Neural-network predictions for materials that may not exist:

compound, symmetry, system, theory, remark, result
Fe9Co9GeBi2As3, Cmme, -, ML-HSE06, -, estimated band gap 0.0 eV
Cu3PYS3, Pnnm, -, ML-r2SCAN, without LO-TO splitting, highest-frequency Γ mode without LO–TO splitting 450 1/cm
Li2Cu4S9, P222_1, tin dopant on a sulfur site, "an ML model of the study of a defect (r2SCAN+rVV10, against HSE06's band edges)", further charges may be stable, ΔEf of the defect at midgap under optimal growth conditions for its formation 2.3 eV
CsNaZnGeP4, P-1, -, ML-HSE06, -, high-frequency dielectric constant 6.7
Al3Sc(111) on Y2SiO5(−111) (X2 oxyorthosilicate structure), -, -, ML-r2SCAN+rVV10, this method failed a lab check, interfacial cleavage energy 1.1 J m⁻²
tetragonal Ca2ZnN2(001)/tetragonal CuInS2(110) stack, -, -, ML-r2SCAN+rVV10 with HSE06 band edges, -, valence band lineup (Ca2ZnN2 measured from CuInS2) 0.4 eV
amorphous Zn34Mg16O50, -, -, ML-r2SCAN+rVV10, a learned potential made the glass, energy of formation from the elements -1.9 eV/atom
Cu3Au(111)/β-gallia-type Ga2O3(010), -, -, ML-r2SCAN+rVV10 with HSE06 band edges, -, n-type Schottky barrier height 1.4 eV
Sr3GeO5, I4/mcm, "(321) surface, from the bulk band edges", ML-r2SCAN, -, ionisation energy 3.5 eV
1L arsenene/Cr(110) interface, -, -, ML-r2SCAN+rVV10, -, rigid work of separation 2.1 J m⁻²
AlxGa1−xN (x = 0.125)/In0.0625Al0.1875Ga0.75N heterostructure (substrate: In0.375Ga0.625N(0001)), -, -, ML-HSE06 + spin-orbit coupling, this method failed a lab check, valence band lineup (Al0.125Ga0.875N measured from In0.0625Al0.1875Ga0.75N) 0.0 eV
ZnAl2S4, I-4, sulfur antisite on the zinc site, ML-DD-RSH-CAM, further charges may be stable, trap level Et − Ev (+/0) 1.3 eV